# Values estimated by a neural network for known or invented materials

Within ML-r²SCAN, Ca6RuRh5 (Cmmm) is found to have a plasma frequency of 5.16 eV.